{"formula": "CeSn₂S₆", "sg": "P-31m", "xc": "ML-r2SCAN meta-GGA", "r2SCAN electronic dielectric constant": 7.75}
{"formula": "CaGa₂O₄ (monocalcium gallate)", "sg": "P2₁", "xc": "ML-r2SCAN meta-GGA", "r2SCAN electronic dielectric constant": 3.18}